# A fitted model's guesses (not simulated directly)

With ML-DFT-r2SCAN, we obtain for Nb5Rh (Amm2) a plasma energy ħω_p of 5.22 eV.